Estimated by a model fitted to DFT

- Sr (111)/MoO2 (−101): ML-predicted r2SCAN+rVV10 (remark: this method has passed no lab check, and failed one on pairs that react) interfacial work of separation 2.39 J/m^2
- P21/c MoO2 (100) covered by Pm-3m PrB6 (111): ML-predicted r2SCAN+rVV10 interfacial work of separation 1.83 J/m^2
- P21/m HfSe3 (001) covered by I-42d CuInS2 (110): ML-predicted r2SCAN+rVV10 interfacial work of separation 0.42 J/m^2
- I4/mcm Ta2Ni (101) covered by Pm-3m LaSn3 (110): ML-predicted r2SCAN+rVV10 interfacial work of separation 3.16 J/m^2
- I4/m Ba2CaWO6 (112) covered by Fd-3m Ge (110): ML-predicted r2SCAN+rVV10 interfacial work of separation 1.25 J/m^2
- P63/mmc Ta2AlC(0001) on R-3c AlF3(0001): ML-predicted r2SCAN+rVV10 (remark: this method failed a lab check: work of separation) interfacial work of separation 1.39 J/m^2
- I-42d AgInS2(110) on Fm-3m Ba2MgWO6(110): ML-predicted r2SCAN+rVV10 interfacial work of separation 0.68 J/m^2
- P21212 Pd7Se4(010) on Pmmn Cu3Al(100): ML-predicted r2SCAN+rVV10 interfacial work of separation 2.53 J/m^2
- P-4m2 Ga2AsP (001) [zincblende (100)] covered by Pnma Ru2Si (001): ML-predicted r2SCAN+rVV10 (remark: this method failed a lab check: work of separation) interfacial work of separation 2.25 J/m^2
- R-3m GeSb2Te4 (0001) covered by R-3m YOF (0001): ML-predicted r2SCAN+rVV10 interfacial work of separation 0.24 J/m^2
- R-3c TeO3 (01-12) covered by Fm-3m Rb2TeCl6 (100): ML-predicted r2SCAN+rVV10 interfacial work of separation 0.46 J/m^2
- Immm Nb3B4(001) on Cmcm TaB(001): ML-predicted r2SCAN+rVV10 interfacial work of separation 5 J/m^2
- Fm-3m TbN (100) covered by Cmcm ScSi (001): ML-predicted r2SCAN+rVV10 (remark: this method failed a lab check: work of separation) interfacial work of separation 1.48 J/m^2
- I4/mmm WSi2 (001) covered by P213 PdGa (100): ML-predicted r2SCAN+rVV10 interfacial work of separation 2.8 J/m^2
- Im-3m Fe (111) covered by Cmcm Y3Ge4 (001): ML-predicted r2SCAN+rVV10 interfacial work of separation 2.99 J/m^2
- Pnma Nb2C(100) on P6/mmm LaCu2(10-11): ML-predicted r2SCAN+rVV10 interfacial work of separation 2.92 J/m^2